Rough figures, taken from calculations and perturbed at random

The Ga_Sn–Ga_Sn complex in tetragonal rutile stannic oxide was studied in approximate HSE06 hybrid DFT, where its pairing energy (> 0 is attractive) for Ga_Sn′ + Ga_Sn× → (Ga_Sn-Ga_Sn)′ equals 0.63 eV.
A vacancy of O next to a vacancy of Sc in cubic Sc2O3 [Ia-3] was studied in approximate HSE06 hybrid DFT, where its pairing energy (> 0 is attractive) for Va_O× + Va_Sc′′′ → (Va_O-Va_Sc)′′′ equals 0.07 eV.
Within approximate HSE06 hybrid DFT, the P_Si–Va_Si complex in zinc-blende GeSi [F-43m] (ordered arrangement of the alloy atoms) (remark: P_Si–v_Si(-1) can rearrange into a lower defect; P_Si–v_Si(-2) can rearrange into a lower defect; P_Si–v_Si can rearrange into a lower defect) is found to have a (2-/-) level relative to the valence band maximum of 1.34 eV.
Within approximate HSE06 hybrid DFT, Zn migration by the interstitial mechanism in Si2N2O [Cmc21] (orthorhombic, charge +2) is found to have a migration barrier along [0 0 1] of 0.68 eV.